monoclinic SrGd3TiClO7 (P2_1/c, #14) by ML-HSE06 -> predicted energy band gap 4.87 eV
monoclinic Ti6CrFe3Si6C (P2/m, #10) by ML-r2SCAN -> orientation-averaged linear expansion coefficient α(300 K) 8.2 10⁻⁶/K